Formula & Symmetry & System & Method & Remark & Result \\
\hline
magnesium sulfate & I4_1/amd, tetragonal & - & ML-DFT-r2SCAN & - & orientation-averaged linear expansion coefficient α(300 K) 13 10⁻⁶/K \\
TiSi & Pnma & neutral Ti vacancy, Ti-rich & ML-DFT-r2SCAN & - & formation energy 3.5 eV \\
Ni2Pt3O8 & C2/m, monoclinic & (001)-oriented surface, from the bulk band edges & ML-DFT-HSE06 & - & valence band maximum below the vacuum level 6.9 eV \\
Sr3Al3Ge2SbO14 & P321, trigonal & vanadium-on-Sb substitution & ML-DFT-HSE06 & further charges may be stable & donor level (+/0) above E_v 0.9 eV \\
Tl2AgAl3Si3O12 & P3, trigonal & - & ML-DFT-r2SCAN & - & hole effective mass 11 m0 \\
SmAgO2 & R-3m, rhombohedral & - & ML-DFT-r2SCAN & - & bulk modulus B_0 110 GPa \\
Ba2ZnIn & Fm-3m & (111) surface & an ML model of the study of adsorption in HSE06+D4 (starting from r²SCAN's structures) & - & OH adsorption energy (HSE06+D4) -1.7 eV \\
cadmium metavanadate & P2_1/c, monoclinic & - & ML-r²SCAN, quasi-harmonic to first order & - & average linear CTE at 300 K (r2SCAN) 10 10⁻⁶/K \\
Ba4MnN4 & P-1, triclinic & - & ML-DFT-r2SCAN & - & estimated E_gap 0.0 eV \\
Ga3Ge3RhAu15 & Imm2, orthorhombic & - & ML-DFT-r2SCAN & - & plasma energy ħω_p 4.4 eV \\
interface of BaSnO3 with PbTiO3 on a (001) PbSnO3 substrate & - & - & an ML model of a dielectric-dependent hybrid with spin–orbit coupling & this method failed a lab check & conduction band discontinuity ΔE_c (positive if higher in the second layer) 0.6 eV \\
Y9Mg14Fe9Bi13 & P63/m & - & ML-r²SCAN+rVV10 & - & estimated E_gap 0.0 eV \\
Ag6SiO4(SO4) & I4_1/amd, tetragonal & Ag_i defect & ML-r²SCAN with HSE06 band edges & further charges may be stable & donor level (+/0) above E_v 0.8 eV \\
SnYAl2S4 & P2/m, monoclinic & - & ML-DFT-r2SCAN & - & bulk modulus B_0 66 GPa \\
Rb2NaIrO6 & Fm-3m, cubic & (111)-oriented surface & ML-DFT-r2SCAN & - & surface energy σ 0.5 J/m^2 \\
K2MnOCl5 & Pnma, orthorhombic & - & ML-r²SCAN+U+rVV10 & - & hole effective mass 5 m0 \\
YVO2(SeO3)2 & Aem2, orthorhombic & - & ML-DFT-r2SCAN & - & hole effective mass 2.1 m0 \\
crystalline Hf3V/a-ZrO2, with 4.5 interfacial O atoms per nm² & - & - & ML-DFT-r2SCAN & a learned potential made the glass & ideal work of separation with unrelaxed surfaces 4.0 J/m^2 \\
a-W67Ti33 & - & - & ML-DFT-r2SCAN & a learned potential made the glass & ρ 14.2 g/cc \\
orthorhombic NiSi(001)/cuprite Cu2O(110) contact & - & - & ML-r²SCAN+rVV10 with HSE06 band edges & this method failed a lab check & electron injection barrier 0.7 eV \\
BeGa2GeN4 & I-42m, tetragonal & V_N defect & ML-r²SCAN with HSE06 band edges & further charges may be stable & acceptor ionization energy (0/−) 3.5 eV \\
Ba3SrO4 & Pm-3m & - & ML-DFT-r2SCAN & - & static dielectric constant 67 \\
YGaO3 & R-3c, rhombohedral & (10-14)-oriented surface, from the bulk band edges & ML-DFT-HSE06 & - & valence band maximum below the vacuum level 7.9 eV \\
Zn(10-10)–SnS2 monolayer interface & - & - & ML-r²SCAN+rVV10 with HSE06 band edges & this method failed a lab check & electron injection barrier 0.2 eV \\
amorphous B75Rh17Ba8 oxynitride with 34% N & - & - & ML-r²SCAN with HSE06's shift & a learned potential made the glass; this method failed a lab check & estimated Tauc gap 3.8 eV \\
amorphous In88Zn6Ge6 oxide & - & - & ML-r²SCAN+rVV10 & a learned potential made the glass & ρ 6.7 g/cc \\
MnFeCoNi & F-43m, cubic & - & ML-DFT-r2SCAN & - & bulk modulus B_0 178 GPa \\
Rb2LiRhF6 & R-3m, rhombohedral & - & ML-DFT-r2SCAN & - & static dielectric constant 6.5 \\
crystalline TaW/a-Al2O3 & - & - & ML-DFT-r2SCAN & a learned potential made the glass; this method failed a lab check & effective workfunction Φ_eff 4.2 eV \\
CdNi2O4 & Cmcm, orthorhombic & - & ML-r²SCAN+U & - & bulk modulus B_0 185 GPa \\
MgS0.8125Se0.1875/In0.5625Al0.4375As on GaSb(001) & - & - & ML-HSE06 with spin–orbit coupling & this method failed a lab check & conduction band discontinuity ΔE_c (positive if higher in the second layer) -0.7 eV \\
rubidium oxide & P6_3/mmc, hexagonal & (11-22)-oriented surface & ML-r²SCAN+rVV10 & - & valence band maximum below the vacuum level 1.8 eV \\